Rough figures, taken from calculations and perturbed at random

## 4H-SiC (P63mc), N on C's site next to Ti on Si's site
approximate hybrid DFT (HSE06) results
association energy (energy released on pairing) for E$_{F}$ at midgap: 0.62 eV